Surrogate-model predictions

With ML-predicted r²SCAN+rVV10, we obtain for ScPt(111) (Pm-3m) with an YB12(111) (Fm-3m) overlayer an interfacial work of separation of 4.13 J/m^2.

Calculations on TaN(10-11) (P-6m2) with a HfIr3(100) (Pm-3m) overlayer with ML-predicted r²SCAN+rVV10 yield an interfacial work of separation of 5.45 J/m^2.

Calculations on SrMg2Sb2(10-11) (P-3m1) with a MgF2(100) (P42/mnm) overlayer with ML-predicted r²SCAN+rVV10 yield an interfacial work of separation of 0.46 J/m^2.

Calculations on YF3(101) (Pnma) with an YNbO4(010) (C2/c) overlayer with ML-predicted r²SCAN+rVV10 yield an interfacial work of separation of 0.76 J/m^2.